{"formula": "Ba3MnTa2O9", "sg": "P-3m1", "xc": "ML-r²SCAN+U", "electron effective mass [m_e]": 1.0}